Machine-learning estimates, not calculations

Cu₃Al(100) deposited on B₆O(101̄1); ML-r2SCAN+rVV10 (remark: this method failed a lab check: work of separation); ideal work of separation (W_sep) 3.09 J m-2
Sn(100) deposited on YPtSb(110); ML-r2SCAN+rVV10 (remark: this method failed a lab check: work of separation); ideal work of separation (W_sep) 1.38 J m-2
Sn(100) on an Al-terminated AlB₂(0001) (aluminium diboride type) substrate; ML-r2SCAN+rVV10 (remark: this method has passed no lab check, and failed one on pairs that react); separation work 1.23 J m-2
P63/mmc Pm(0001) on I4/mcm Zr2Ni(101); ML-r2SCAN+rVV10; ideal work of separation (W_sep) 2.79 J m-2
Cu₃Al(021) deposited on Ag₃Sn(100); ML-r2SCAN+rVV10; ideal work of separation (W_sep) 2.22 J m-2
FePt(001) deposited on PtSn₂(110); ML-r2SCAN+rVV10; ideal work of separation (W_sep) 2.88 J m-2
F-43m GaN(100) on F-43m TaRuSb(110); ML-r2SCAN+rVV10; ideal work of separation (W_sep) 3.88 J m-2
Ti₉Se₂(010) deposited on KCl(100); ML-r2SCAN+rVV10 (remark: this method failed a lab check: work of separation); ideal work of separation (W_sep) 0.44 J m-2
Gd₂BiO₂(001) deposited on Pt(100); ML-r2SCAN+rVV10; ideal work of separation (W_sep) 4.15 J m-2
ScPt₃(100) deposited on Sm₂O₂S(0001); ML-r2SCAN+rVV10 (remark: this method failed a lab check: work of separation); ideal work of separation (W_sep) 1.77 J m-2
Pm-3n Nb3Pt(111) on P63mc AlN(0001)A; ML-r2SCAN+rVV10 (remark: this method failed a lab check: work of separation); ideal work of separation (W_sep) 3.7 J m-2
Pt(100) deposited on YNi₂(100); ML-r2SCAN+rVV10; ideal work of separation (W_sep) 4.53 J m-2